| Compound | Symmetry | Case | Functional | Result |
|---|---|---|---|---|
| AgNaP2S6 | P2/c | neutral S vacancy, S-rich | ML-r2SCAN+rVV10 | ΔE_f 0.87 eV |
| SrSc2Pd3 | P4/mmm, No. 123 | (111) slab | ML-DFT (PBEsol) | E_surf 1.12 J m-2 |